Machine-learning estimates for real and hypothetical materials (not simulated directly):

* Hf$_{2}$CaBa$_{2}$O$_{7}$ [I4/mmm]: ML-HSE06 high-frequency dielectric constant 3.85